Machine-learning estimates, not calculations

Compound	Theory	Remark	Result
cubic LaMg(110) on top of orthorhombic RuAs2(001)	ML-predicted r²SCAN+rVV10	this method failed a lab check: work of separation	work of separation per unit area 3.1 J/m2
Be(0001) on Mo2N(101) (anti-anatase structure)	ML-predicted r²SCAN+rVV10	this method has passed no lab check, and failed one on pairs that react	interface separation energy 3.4 J/m2
hexagonal Ru(10-11) on top of tetragonal AgTaF6(001)	ML-predicted r²SCAN+rVV10	this method failed a lab check: work of separation	work of separation per unit area 1.1 J/m2
rhombohedral NaYS2(10-14) on top of cubic InP(110)	ML-predicted r²SCAN+rVV10	-	work of separation per unit area 0.7 J/m2
orthorhombic ZrPtGe(101) on top of tetragonal ZrAl3(001)	ML-predicted r²SCAN+rVV10	-	work of separation per unit area 3.3 J/m2
antiperovskite K3OI(110) on top of cubic TiCoSb(110)	ML-predicted r²SCAN+rVV10	-	work of separation per unit area 0.5 J/m2
hexagonal SrP(10-10) on top of tetragonal K2HgO2(001)	ML-predicted r²SCAN+rVV10	-	work of separation per unit area 0.5 J/m2
cubic AlAs(110) on top of cubic ZnFe2O4(100)	ML-predicted r²SCAN+rVV10	-	work of separation per unit area 2.6 J/m2
delafossite PtCoO2(0001) on top of cubic NiAl(110)	ML-predicted r²SCAN+rVV10	-	work of separation per unit area 5.6 J/m2
hexagonal LaCu2(10-11) on top of hexagonal ScTe(10-10)	ML-predicted r²SCAN+rVV10	-	work of separation per unit area 0.8 J/m2
P63/mmc YSF(0001) on Fdd2 Ag2O3(110)	ML-predicted r²SCAN+rVV10	-	work of separation per unit area 1.5 J/m2
tetragonal Cu2S(102) on top of hexagonal MnTe(0001)	ML-predicted r²SCAN+rVV10	-	work of separation per unit area 0.7 J/m2
rhombohedral Pt2Te3(0001) on top of cubic V3Sb(111)	ML-predicted r²SCAN+rVV10	-	work of separation per unit area 2.3 J/m2
hexagonal Ta4AlC3(0001) on top of orthorhombic BaCu2Se2(101)	ML-predicted r²SCAN+rVV10	this method failed a lab check: work of separation	work of separation per unit area 2.6 J/m2
hexagonal NdGa2(0001) on top of orthorhombic Cu2GeTe3(101)	ML-predicted r²SCAN+rVV10	-	work of separation per unit area 2.3 J/m2
cubic ScNiBi(100) on top of tetragonal GeO2(100)	ML-predicted r²SCAN+rVV10	-	work of separation per unit area 1.7 J/m2
Pnma SrSnO3(010) on Fd-3m MgAl2O4(100)	ML-predicted r²SCAN+rVV10	-	work of separation per unit area 2.5 J/m2
trigonal Ti2O(01-11) on top of zircon-type CaCrO4(110)	ML-predicted r²SCAN+rVV10	this method failed a lab check: work of separation	work of separation per unit area 2.4 J/m2
tetragonal CoPt(001) on top of monoclinic Ga2O3(100)	ML-predicted r²SCAN+rVV10	this method failed a lab check: work of separation	work of separation per unit area 1.1 J/m2
orthorhombic Y3Ge5(001) on top of antiperovskite Sr3BiN(110)	ML-predicted r²SCAN+rVV10	this method failed a lab check: work of separation	work of separation per unit area 0.9 J/m2
fcc Pd(111) on top of ilmenite-type CaSnO3(0001)	ML-predicted r²SCAN+rVV10	this method failed a lab check: work of separation	work of separation per unit area 0.8 J/m2
P4/nmm TmOI(001) on P-3m1 Cs2PtC2(10-10)	ML-predicted r²SCAN+rVV10	-	work of separation per unit area 0.3 J/m2
bcc Nb(110) on top of rhombohedral Sr2NBr(0001)	ML-predicted r²SCAN+rVV10	this method failed a lab check: work of separation	work of separation per unit area 0.7 J/m2
Ti(0001) in contact with NbN(110) (rock salt type)	ML-predicted r²SCAN+rVV10	this method has passed no lab check, and failed one on pairs that react	interface separation energy 4.6 J/m2
tetragonal PrOCl(001) on top of cubic CdS(100)	ML-predicted r²SCAN+rVV10	-	work of separation per unit area 0.6 J/m2
D022 NbGa3(112) on top of cubic LuS(100)	ML-predicted r²SCAN+rVV10	-	work of separation per unit area 2 J/m2
β-Mo2N(100) on top of tetragonal CoGa3(111)	ML-predicted r²SCAN+rVV10	-	work of separation per unit area 2.8 J/m2
P4/mmm NbIr(101) on P-4m2 AlGaAs2(112) [zincblende (110)]	ML-predicted r²SCAN+rVV10	this method failed a lab check: work of separation	work of separation per unit area 2.4 J/m2
antifluorite Rh2P(111) on top of tetragonal CuGaSe2(101)	ML-predicted r²SCAN+rVV10	this method failed a lab check: work of separation	work of separation per unit area 1.3 J/m2
orthorhombic PtSi(100) on top of hexagonal Mg(10-10)	ML-predicted r²SCAN+rVV10	-	work of separation per unit area 2.4 J/m2
orthorhombic Ba2PdF6(100) on top of rhombohedral NaRhO2(10-14)	ML-predicted r²SCAN+rVV10	-	work of separation per unit area 0.9 J/m2
α-ThSiO4(110) on top of tetragonal RbN3(101)	ML-predicted r²SCAN+rVV10	-	work of separation per unit area 0.8 J/m2